# Properties predicted by machine learning

With an ML model of a dielectric-dependent hybrid+SOC, we obtain for the LaY0.75Al0.25O3/LaSc0.75Ga0.25O3 heterojunction on a (001) LaScO3 substrate (remark: this method failed a lab check) a hole barrier from the first layer into the second of -0.01 eV.